Approximate values: calculated results with some random noise added.

The approximate r²SCAN prediction for the migration barrier (in all three dimensions) of W migration by the interstitial mechanism in Sc2O3 (Ia-3, bixbyite, charge +6) (remark: r2SCAN's barrier changed by -1.05 eV from the smaller supercell to the larger, so it may not be converged in the cell's size; In r2SCAN a form with the displaced host atom further from the guest, or the host further rearranged, lies up to 1.3 eV below the lowest compact form) is 2.56 eV.
For the Ge–vacancy pair moving on the Al sublattice in zinc-blende aluminum arsenide (-2 charge state), the migration barrier (in all three dimensions) at the approximate r²SCAN level of theory is 2.27 eV.
For Ge migration by the vacancy mechanism in Nb (Im-3m, bcc, on Nb's site, paired with a vacancy of Nb), we find the approximate r²SCAN migration barrier (in all three dimensions) to be about 0.60 eV.
For As interstitial migration in diamond-cubic silicon (-1 charge state), we find the approximate r²SCAN migration barrier (in all three dimensions) to be 0.4 eV.
